Values estimated by a neural network for materials that may not exist

At the ML-HSE06 hybrid DFT level, YSc2HfAs4 in P2/m shows an estimated electronic band gap of 0.0 eV. According to ML-HSE06 hybrid DFT, Y2SiGeS6 in No. 143 has an estimated electronic band gap of 2.3 eV. According to ML-HSE06 hybrid DFT, MnGeOTe in No. 11 has an estimated electronic band gap of 1.0 eV. According to ML-HSE06 hybrid DFT, Ga2GeO5 in No. 10 has an estimated electronic band gap of 4.2 eV. According to ML-HSE06 hybrid DFT, CuMgBeGaS4 in No. 82 has an estimated electronic band gap of 3.4 eV. At the ML-HSE06 hybrid DFT level, Y7GeS5 in No. 79 shows an estimated electronic band gap of 0.0 eV. At the ML-HSE06 hybrid DFT level, (SF6)(F2) in No. 148 shows an estimated electronic band gap of 6.9 eV. At the ML model of an optimally tuned hybrid with spin-orbit coupling level, Si(OH)Br in No. 2 shows an estimated electronic band gap of 8.0 eV.